These calculated values have been blurred a little, so none is exact

According to approximate HSE06, boron on the carbon site next to nitrogen in place of one carbon atom in zinc-blende SiC has a binding energy for all-neutral constituents of 1.61 eV.